# Surrogate-model predictions for known or invented materials (not simulated directly)

a-Te0.5Se0.3Ge0.2; ML-r2SCAN+D3 (remark: a learned potential made the glass); estimated band gap excluding tail states 1.14 eV
FrCuAmS3 in Cmcm; ML-r2SCAN+rVV10; formation enthalpy -1.38 eV/atom
Sr2SiS8O28 in No. 14; ML-DFT-HSE06; estimated band-gap energy 7.33 eV
Ra2TeF2 in No. 139; ML-r2SCAN+rVV10; bulk elastic modulus 43.8 GPa
MgTiO3 in Pnma, interstitial Ti; ML-r2SCAN with HSE06 band edges (remark: further charges may be stable); (+1/0) charge transition level above the VBM 4.10 eV
a-Mg0.53Al0.44Si0.03O1.25; ML-DFT-r2SCAN (remark: a learned potential made the glass); static dielectric constant 9.1
Ge0.15625Si0.84375/GaSb0.1875As0.8125 heterojunction on GaAs(001); ML-HSE06+SOC (remark: this method failed a lab check); electron barrier from Si0.84375Ge0.15625 into GaAs0.8125Sb0.1875 0.51 eV
Ba17LaMg12In12Au6 in P-3m1; ML-DFT-r2SCAN; Drude plasma frequency 1.75 eV